Estimates for ideal, clean interfaces

compound & functional & work of separation [J/m^2] \\
\hline
tetragonal Ba$_{2}$PbO$_{4}$(110) grown on cubic GaN(100) & ML-estimated r²SCAN+rVV10 & 2.6 \\